To the reader: each result here is what a machine-learned model estimates the named functional would give, not a calculation or measurement. Some random noise has been added.

For the RuAl(110)/ScB2(10-11) (aluminium diboride structure) interface with H at a coverage of 0.43 ML (remark: this method has passed no lab check, and failed one on pairs that react), we find the ML-predicted r2SCAN+rVV10 interfacial work of separation to be 1.9 J/m2.
Here the pair binding energy for a single Zr interstitial adjacent to one Na atom in an interstitial position in silicon (remark: all defects neutral) is given by ML-predicted HSE06 as 0.8 eV.
According to ML-predicted r2SCAN, the solute segregation energy (energy with the dopant at its preferred interface site less that with it in the semiconductor) for the N interstitial at the plane of contact between TaSi2 (CrSi2 type) and Ge(111) (remark: an idealized interface) equals -3.34 eV.
This section concerns one H atom in an interstitial position immediately neighbouring P on the O sublattice in monoclinic HfO2, whose neutral-state binding energy in ML-predicted HSE06 is about 3.0 eV.
Method: ML-predicted r2SCAN; property: best-site segregation energy (interface minus semiconductor interior); structure: an interface between Ni2Si and Ge(110) containing substitutional Te on the Ge site (remark: an idealized interface); value: -2.0 eV.
The ML-predicted HSE06 value of the pairwise binding energy for the 1NN complex of a single O vacancy with one Fe atom in place of a host Ge atom in quartz-type GeO2 (remark: all defects neutral) is 2.53 eV.
When the RuO2/Si(001) interface with a substitutional Sn atom (remark: an idealized interface) is treated with ML-predicted r2SCAN, the dopant segregation energy (positive if the dopant prefers the semiconductor interior to every interface site) is -0.6 eV.
If you need the relaxed separation energy per unit area for the Nb(110)/MgF2(101) (rutile structure) junction incorporating 13.1 S atoms per square nanometre (remark: not checked against measurements), ML-predicted r2SCAN gives 0.1 J/m².
Property: bulk-to-interface transfer energy (dopant energy at the best interface site minus that in the semiconductor); system: substitutional Be on the Ge site at the plane of contact between PdIn and Ge(001) (remark: an idealized interface); ML-predicted r2SCAN value: -0.6 eV.
For In(101)/C-ended W2C(110) (ζ-Fe2N structure) with a sheet density of 5.0e14 Cl atoms per cm² between film and substrate (remark: not checked against measurements), the work of separation after relaxation expected from ML-predicted r2SCAN is 0.38 J/m2.
Question: For Mg occupying one Zr site and C on the Zr sublattice on neighbouring sites in monoclinic ZrO2, what is the defect binding energy (pair and separate parts all uncharged, positive means bound) in ML-predicted HSE06? Answer: 1.4 eV.
Question: For Ir(111) on HfO2(111) (baddeleyite structure) with Cl impurities at 2.1e14 cm⁻² between them (remark: not checked against measurements), what is the relaxed work of separation (impurity left on the energetically preferred surface) in ML-predicted r2SCAN? Answer: 0.0 J/m².
Going by ML-predicted r2SCAN, the dopant segregation energy (best interface site relative to the semiconductor interior, negative if the interface is preferred) for a substitutional Al atom located at the Si(001)/ZrW2 boundary (remark: an idealized interface) should be -1.5 eV.
For substitutional Mg on the Ge site as a nearest neighbour of a single Zn atom replacing Si in SiGe, ordered as zinc blende (the real alloy is random), the pairing energy (isolated neutral defects minus neutral pair, positive if bound) expected from ML-predicted HSE06 is 1.2 eV.
We report the ML-predicted HSE06 defect-pair binding energy for interstitial Ta and interstitial Ni in adjacent positions in the rutile SnO2 lattice (remark: all defects neutral) as about 0.1 eV.
For the binding energy (separated minus paired, all defects neutral) for a complex of the V_N defect and one Ni atom in place of a host N atom at nearest-neighbour separation in Si2N2O (Cmc21), the ML-predicted HSE06 value is 2.1 eV.
Turning to Si substituting for Sn immediately neighbouring an extra S atom between lattice sites in SnO2 (remark: all defects neutral), the ML-predicted HSE06 binding energy amounts to about 1.7 eV.
